A fitted model's guesses for real and hypothetical materials (not first-principles results)

Task: estimate the ML-r²SCAN result for Al$_{16}$GeSb$_{15}$ (I$\bar{4}$3m).
Answer: shear elastic modulus 24.8 GPa

Task: estimate the ML-r²SCAN result for SrZrSnO5 (C2/c).
Answer: shear elastic modulus 43.3 GPa

Task: estimate the ML-r²SCAN result for La6NiGe2 (P-62m).
Answer: shear elastic modulus 18.3 GPa

Q: What does ML-GGA-PBEsol give for Fe$_3$Hf$_4$Rh$_3$Zr$_2$ (P2)?
A: The shear elastic modulus is 60 GPa.

Q: What does ML-GGA-PBEsol give for Ga$_4$Hf$_4$Zr (I4/m)?
A: The shear elastic modulus is 62 GPa.

Q: What does ML-r2SCAN+rVV10 give for NdPS$_2$Se$_2$ (C2/m)?
A: The shear elastic modulus is 11.9 GPa.

Task: estimate the ML-r2SCAN+rVV10 result for In2Ga4S9 (P-4n2).
Answer: shear elastic modulus 21.8 GPa

Q: What does ML-r²SCAN give for MoOsIr2 (Cmcm)?
A: The shear elastic modulus is 225 GPa.

Q: What does ML-r²SCAN give for Sc7ZnGa4Fe3Ni21 (C2/m)?
A: The shear elastic modulus is 69 GPa.

Q: What does ML-r²SCAN give for Ba$_9$Se$_{10}$Zr$_4$ (F$\bar{4}$3m)?
A: The shear elastic modulus is 17.4 GPa.

Q: What does ML-GGA-PBEsol give for AlBa$_4$O$_8$Sb (Cmmm)?
A: The shear elastic modulus is 48.7 GPa.

Task: estimate the ML-r²SCAN result for Ti4N2SeS (P-6m2).
Answer: shear elastic modulus 124 GPa